Surrogate-model predictions for real and hypothetical materials (not simulated directly)

formula & theory & remark & energy of formation from the elements [eV atom⁻¹] \\
\hline
(SiO$_{2}$)$_{0.846}$(B$_{2}$O$_{3}$)$_{0.099}$(CaO)$_{0.055}$ glass & ML-r2SCAN+rVV10 & a learned potential made the glass & -2.92 \\
(ZrO$_{2}$)$_{0.844}$(Al$_{2}$O$_{3}$)$_{0.116}$(Sc$_{2}$O$_{3}$)$_{0.04}$ glass & ML-r2SCAN+rVV10 & a learned potential made the glass & -3.60 \\
(SnO$_{2}$)$_{0.755}$(MgO)$_{0.181}$(Bi$_{2}$O$_{3}$)$_{0.064}$ glass & ML-r2SCAN+rVV10 & a learned potential made the glass & -1.90 \\
non-crystalline Ni$_{58}$Zr$_{27}$B$_{15}$ (at.%) & ML-r²SCAN & a learned potential made the glass & -0.35 \\
Zr$_{0.74}$Sr$_{0.26}$O$_{1.119}$N$_{0.414}$ glass & ML-r2SCAN+rVV10 & a learned potential made the glass & -3.01 \\
amorphous Si36Co32Zr32 oxide & ML-r2SCAN+rVV10 & a learned potential made the glass & -2.91 \\
As$_{24}$Te$_{41}$S$_{35}$ glass (at.%) & ML-r2SCAN+rVV10 & a learned potential made the glass & 0.04 \\
(TiO$_{2}$)$_{0.54}$(GeO$_{2}$)$_{0.46}$ glass & ML-r2SCAN+rVV10 & a learned potential made the glass & -2.55 \\